Estimates for ideal, clean interfaces

## KNO3(11-20) deposited on KLaTe2(0001)
surrogate r2SCAN+rVV10 results
work of separation: 0.2 J/m²

## Fm-3m VN(100) on I-43m Ca4Al6O13(100)
surrogate r2SCAN+rVV10 results
remark: this method failed a lab check: work of separation
work of separation: 0.9 J/m²

## SnO2(110) deposited on Ge(111)
surrogate r2SCAN+rVV10 results
work of separation: 1.7 J/m²

## Tl(10-11) deposited on tetragonal ZrO2(101)
surrogate r2SCAN+rVV10 results
remark: this method failed a lab check: work of separation
work of separation: 0.5 J/m²

## Mg(0001) deposited on MgI2(0001)
surrogate r2SCAN+rVV10 results
remark: this method failed a lab check: work of separation
work of separation: 0.2 J/m²

## hexagonal Co(0001) deposited on MoP(0001)
surrogate r2SCAN+rVV10 results
work of separation: 4.9 J/m²

## Sc2Te3(001) deposited on Sr2Nb2O7(010)
surrogate r2SCAN+rVV10 results
work of separation: 0.8 J/m²

## CoAl(110) on rutile-type TiO2(100)
surrogate r2SCAN+rVV10 results
remark: this method failed a lab check: a work of adhesion's change between two substrates
work of separation: 1.2 J/m²